Q: What does ML-HSE give for In₂BiRuO₆ (C2/m)?
A: The electronic dielectric constant is 5.8.

Q: What does ML-HSE06+SOC give for AlAs0.125Sb0.875/AlAs on InP(001) (remark: this method failed a lab check)?
A: The conduction band discontinuity ΔEc (positive if higher in AlAs) is -0.3 eV.

Q: What does ML-r²SCAN give for a neutral Mo vacancy (V_{Mo}) in ErMo₃ (P2₁/m) (Mo-rich conditions)?
A: The energy of formation is 2.4 eV.

Q: What does ML-r2SCAN+rVV10 give for Al₂Cr₅Fe₃Si₃B₂Ru₅ (I4̄2m)?
A: The shear modulus G is 121 GPa.

Task: estimate the ML-r2SCAN+rVV10 result for glassy aluminum barium oxide (Al₀.₉₇Ba₀.₀₃O₁.₄₈₅) (remark: a learned potential made the glass).
Answer: energy of formation -3.2 eV atom⁻¹

Q: What does ML-r²SCAN give for CoZnSb (F-43m)?
A: The bare plasma frequency ωpl is 5.5 eV.

Q: What does ML-r2SCAN with HSE06 band edges give for AlGaSb₂ (001) covered by W₂B (remark: this method failed a lab check)?
A: The electron Schottky barrier is 0.5 eV.

Task: estimate the ML-r2SCAN on a learned potential's paths result for La vacancy (V_{La}) diffusion in BaLaBiO₄ (Imma) (ion charge: 2, path: the easiest).
Answer: diffusion barrier 1.8 eV

Q: What does ML-r²SCAN give for Ba₃Al₃Ga₆Fe₆Pt (P3)?
A: The intrinsic resistivity at 300 K is 105 uOhm cm.

Q: What does ML-r²SCAN give for IrCdTlH₆ (P312)?
A: The shear modulus G is 12 GPa.

Task: estimate the ML-r2SCAN+rVV10 result for a two-layer SnTc₄O₁₂ slab (remark: this method failed a lab check).
Answer: W_sep 0.49 J/m2

Q: What does ML-r2SCAN with HSE06 band edges give for a Si interstitial (Siᵢ) in Ca₃Si₃MoO₁₂ (R3) (at the chemical potential limit most favorable to the defect) (remark: further charges may be stable)?
A: The formation energy with the Fermi level at midgap is 0.5 eV.

Q: What does ML-r2SCAN+rVV10 give for the Ag (111)/Al₂SiO₅ (001) interface (remark: this method failed a lab check)?
A: The ideal work of separation is 0.7 J/m2.

Task: estimate the ML-r2SCAN+rVV10 with HSE06 band edges result for the Sn (100)/AlF₃ (101̄0) interface.
Answer: electron Schottky barrier 1.9 eV

Q: What does ML-r²SCAN give for Pb₃Y in contact with a-ZrO₂ (remark: a learned potential made the glass)?
A: The W_sep (unrelaxed) is 1.5 J/m2.

Q: What does ML-r²SCAN give for Ca₄GeO₆ (R3̄c)?
A: The electronic dielectric permittivity εel (r2SCAN meta-GGA) is 3.6.